Rough figures, taken from calculations and perturbed at random.

In this work, the pairing energy (neutral pair from neutral constituents, positive = bound) for the (Si_Ga–N_O) defect complex in monoclinic gallia at the approximate HSE06 hybrid DFT level is 2.20 eV.
We consider the (H_i–V_O) defect complex in bixbyite yttrium(III) oxide (remark: the atom fills the vacancy), for which the approximate HSE06 hybrid DFT pairing energy (neutral pair from neutral constituents, positive = bound) is about 2.74 eV.
Next is Li on Ga's site next to a vacancy of O in β-Ga2O3 (C2/m), where approximate HSE06 hybrid DFT puts the pairing energy (neutral pair from neutral constituents, positive = bound) at 4.47 eV.
Approximate HSE06 hybrid DFT puts the pairing energy (neutral pair from neutral constituents, positive = bound) for the (Cl_C–B_C) defect complex in 4H-carborundum at about 2.78 eV.
The value we adopt for the approximate HSE06 hybrid DFT pairing energy (neutral pair from neutral constituents, positive = bound) of Ta on Sn's site next to Zn on Sn's site in rutile SnO2 (P42/mnm) is about 2.6 eV.
For the pairing energy (neutral pair from neutral constituents, positive = bound) of the (N_As–As_Ga) defect complex in gallium monoarsenide, approximate HSE06 hybrid DFT yields 0.83 eV.
With approximate HSE06 hybrid DFT, the pairing energy (neutral pair from neutral constituents, positive = bound) for Si on Hf's site next to interstitial O in monoclinic HfO2 (P21/c) is 1.04 eV.
Estimated pairing energy (neutral pair from neutral constituents, positive = bound) for the (V_O–Mg_Ga) defect complex in beta-gallia (C2/m, No. 12) (approximate HSE06 hybrid DFT): about 2.0 eV.
In the case of the (H_i–Au_Si) defect complex in elemental silicon, the pairing energy (neutral pair from neutral constituents, positive = bound) from approximate HSE06 hybrid DFT is 1.77 eV.
Approximate HSE06 hybrid DFT | the (Ga_i–In_Ga) defect complex in beta-gallia | pairing energy (neutral pair from neutral constituents, positive = bound) | 0.3 eV
